Calculated results with some random noise added

{"compound": "Hf0.5Zr0.5O2 in hafnia's polar orthorhombic form, with Hf and Zr in alternate (001) planes", "system": "single N atom replacing O as a nearest neighbour of Ga on the Hf sublattice", "method": "approximate HSE06", "remark": "Ga_Hf–N_O(+4) has rearranged away from the named sites", "ε(+4/+3) above the valence band maximum [eV]": 0.89}
{"compound": "α-Al2O3", "system": "substitutional F on the O sublattice paired with a Ge atom occupying an Al site", "method": "approximate HSE06", "remark": "some electrons of F_O–Ge_Al(-3) may be the host's own; some electrons of F_O–Ge_Al(-4) may be the host's own", "-3/-4 level, VBM-referenced [eV]": 6.73}
{"compound": "monoclinic HfO2", "system": "Cu interstitial beside a Ca_Hf substitution", "method": "approximate HSE06", "-1/-3 thermodynamic level below the CBM [eV]": 0.94}
{"compound": "4H-SiC", "system": "C_Si-N_i pair", "method": "approximate HSE06", "remark": "the host may rearrange around C_Si–N_i(+3); C_Si–N_i can rearrange into a lower defect; N_i can rearrange into a lower defect", "charge-conserving binding energy for C_Si(0) + N_i(+2) + h⁺ → C_Si–N_i(+3) [eV]": 4.14}
{"compound": "c-Si", "system": "Pt at a Si site paired with a V_Si vacancy", "method": "approximate HSE06", "neutral complex dissociation energy [eV]": 2.63}
{"compound": "β-Si3N4", "system": "Mg on Si's site next to Si on N's site", "method": "approximate HSE06", "binding energy evaluated at mid-gap [eV]": 1.74}